{"compound": "amorphous Ti70Y30 oxynitride with 13% N", "method": "ML-r2SCAN", "remark": "a learned potential made the glass", "predicted energy gap including band tails [eV]": 2.57}
{"compound": "VIr on BeTe(001)", "method": "ML-r2SCAN", "interface energy E_int [J/m²]": 1.50}
{"compound": "C10H12BrNO4", "space_group": "P-1", "method": "ML-r2SCAN+rVV10", "me* [mₑ]": 7.1}
{"compound": "monolayer PdSe2 on TiN(100)", "method": "ML-r2SCAN+rVV10 with HSE06 band edges", "remark": "this method failed a lab check", "ΦBn [eV]": 0.66}
{"compound": "NbLiRb₂S₄", "space_group": "Fddd, #70", "method": "ML-r2SCAN", "high-frequency dielectric constant ε∞ (r2SCAN)": 3.55}
{"compound": "Pa₂TlK₃Te₆", "space_group": "C2/m, #12", "system": "Te_Tl", "method": "ML-r2SCAN+rVV10 with HSE06 band edges", "remark": "further charges may be stable", "(+/0) defect level above the top of the valence band [eV]": 0.58}
{"compound": "HgCdMg₂Te₂S₂", "space_group": "P2₁, #4", "method": "ML-r2SCAN and r2SCAN+rVV10", "electronic part of the relative permittivity (εel)": 5.97}
{"compound": "barium hexafluoroantimonate (BaSb₂F₁₂)", "space_group": "P1̄, #2", "method": "ML-HSE06", "electronic part of the relative permittivity (εel)": 2.14}